Learned estimates of DFT results for materials that may not exist

tetragonal Ca₄Sb₂O (001)/cubic C (110) junction by ML-r2SCAN+rVV10 (remark: this method failed a lab check) → work of separation (WoS) 1.3 J/m2
hexagonal Ba₄Ta₂O₉ (101̄0)/cubic PbTiO₃ (100) junction by ML-r2SCAN+rVV10 (remark: this method failed a lab check) → work of separation (WoS) 1.1 J/m2
tetragonal BaNb₄O₆ (001)/orthorhombic YScO₃ (110) junction by ML-r2SCAN+rVV10 (remark: this method failed a lab check) → work of separation (WoS) 1.7 J/m2
tetragonal HfSiO₄ (101)/tetragonal MgF₂ (100) junction by ML-r2SCAN+rVV10 (remark: this method failed a lab check) → work of separation (WoS) 1.0 J/m2
cubic TiN (100)/orthorhombic IrSi (010) junction by ML-r2SCAN+rVV10 (remark: this method failed a lab check) → work of separation (WoS) 2.0 J/m2
hexagonal Co (0001)/orthorhombic BaPdS₂ (010) junction by ML-r2SCAN+rVV10 (remark: this method failed a lab check) → work of separation (WoS) 1.4 J/m2
cubic LaSe (100)/tetragonal BaAu₂O₄ (110) junction by ML-r2SCAN+rVV10 (remark: this method failed a lab check) → work of separation (WoS) 4.0 J/m2
TaN (112̄0) (P6̄2m)/cubic TbTe (100) junction by ML-r2SCAN+rVV10 (remark: this method failed a lab check) → work of separation (WoS) 2.0 J/m2
cubic YbIn (110)/cubic HfO₂ (111) junction by ML-r2SCAN+rVV10 (remark: this method failed a lab check) → work of separation (WoS) 1.3 J/m2
rhombohedral LiPb (112̄0)/tetragonal LaSF (001) junction by ML-r2SCAN+rVV10 (remark: this method failed a lab check) → work of separation (WoS) 0.6 J/m2
Fd-3m LuIr2(100) on P42/mnm MgSb2O6(100) by ML-r2SCAN+rVV10 (remark: this method failed a lab check) → work of separation (WoS) 3.7 J/m2
orthorhombic PtSi (100)/cubic CaF₂ (110) junction by ML-r2SCAN+rVV10 (remark: this method failed a lab check) → work of separation (WoS) 0.7 J/m2
Cc Cu2SiS3(010) on I4/mmm Ba2ZnN2(110) by ML-r2SCAN+rVV10 (remark: this method failed a lab check) → work of separation (WoS) 1.2 J/m2
cubic PdAs₂ (100)/rhombohedral Al₄C₃ (0001) junction by ML-r2SCAN+rVV10 (remark: this method failed a lab check) → work of separation (WoS) 0.7 J/m2
tetragonal LaCuOSe (101)/tetragonal MnF₂ (100) junction by ML-r2SCAN+rVV10 (remark: this method failed a lab check) → work of separation (WoS) 0.8 J/m2
monoclinic MgWO₄ (010)/hexagonal Ta₂AlC (0001) junction by ML-r2SCAN+rVV10 (remark: this method failed a lab check) → work of separation (WoS) 2.2 J/m2
P43212 ZnP2(001) on R3m Sb2TeSe2(0001) by ML-r2SCAN+rVV10 (remark: this method failed a lab check) → work of separation (WoS) 0.4 J/m2
hexagonal Zr (0001)/tetragonal TiSb₂ (110) junction by ML-r2SCAN+rVV10 (remark: this method failed a lab check) → work of separation (WoS) 3.1 J/m2
tetragonal YSi₂ (001)/cubic YN (100) junction by ML-r2SCAN+rVV10 (remark: this method failed a lab check) → work of separation (WoS) 1.5 J/m2
tetragonal Mo₅Ge₃ (110)/LaF₃ (111) (Pnma) junction by ML-r2SCAN+rVV10 (remark: this method failed a lab check) → work of separation (WoS) 0.9 J/m2
tetragonal In (101)/cubic HfN (100) junction by ML-r2SCAN+rVV10 (remark: this method failed a lab check) → work of separation (WoS) 1.5 J/m2
I41/amd ThCl4(101) on R-3m KYS2(0001) by ML-r2SCAN+rVV10 (remark: this method failed a lab check) → work of separation (WoS) 0.2 J/m2
cubic NiAl (110)/monoclinic Bi₂Se₃O₁₀ (110) junction by ML-r2SCAN+rVV10 (remark: this method failed a lab check) → work of separation (WoS) 1.1 J/m2
cubic CaTe (100)/cubic LuN (100) junction by ML-r2SCAN+rVV10 (remark: this method failed a lab check) → work of separation (WoS) 0.5 J/m2